Output of a DFT surrogate for known or invented materials (not simulated directly).

| compound | space group | case | method | remark | result |
|---|---|---|---|---|---|
| SrAl2GeO6 | C2/c, monoclinic | - | ML-r2SCAN | - | electronic permittivity 2.74 |
| hafnium ditelluride contact to 1L hafnium disulfide | - | - | ML-r2SCAN+rVV10 | - | unrelaxed work of separation 0.22 J/m² |
| BaSn2S3 | Immm | - | ML-HSE06 with spin-orbit coupling | - | predicted band gap 0.85 eV |
| glassy Y-Ta-O (cation ratio Y:Ta = 61:39) | - | - | ML-r2SCAN+rVV10 | a learned potential made the glass | density 6.62 g/cm³ |
| glassy germanium-arsenic-selenium (24 at.% Ge, 12 at.% As and 64 at.% Se) | - | - | an ML model of a learned potential | - | density 4.03 g/cm³ |
| glassy Ta-Hf-Ge-O (cation ratio Ta:Hf:Ge = 71:17:12) | - | - | ML-r2SCAN+rVV10 | a learned potential made the glass | formation energy -2.99 eV/atom |
| NbIr3(100) on a trimolybdenum silicide (110) substrate | - | - | ML-r2SCAN+rVV10 | this method failed a lab check | work of separation 6.11 J/m² |
| Hf2Sc2CrAgC5 | P4/mmm, tetragonal | (110) facet | ML-r2SCAN | - | work function 4.00 eV |
| amorphous Ta58Zn16Zr15Al11 oxide | - | - | ML-r2SCAN+rVV10 | a learned potential made the glass | formation energy -3.00 eV/atom |
| Ba4BiS2Br | I4/mmm, tetragonal | - | ML-r2SCAN+rVV10 | - | hole mass 0.41 m_e |
| InGaP2(001) covered by gallium | - | - | ML-r2SCAN | - | interface energy 0.43 J/m² |
| K2AgFeF6 | Fm-3m | - | ML-r2SCAN, quasi-harmonic to first order | - | mean linear thermal expansion at 300 K by r2SCAN 21.9 10⁻⁶/K |